1. Y3GdO6 (No. 121): ML-r2SCAN+rVV10 mass density 5.80 g/cm³
2. CrBiGeO5 (No. 19): ML-r2SCAN+U mass density 6.91 g/cm³
3. Sc2Au5SiIn2 (No. 127): ML-r²SCAN mass density 11.4 g/cm³
4. Zr2MgAl9 (No. 123): ML-r²SCAN mass density 3.64 g/cm³